Approximate values from a learned model for materials that may not exist.

We ran ML-r²SCAN, from the Fermi surface on FeBe (Pm-3m) and found that its ⟨ħω_p⟩ is 7.3 eV. When intermetallic PdAg₄Au₅ (P4/mmm) is calculated with ML-r2SCAN, the free-carrier plasma frequency is 7.4 eV.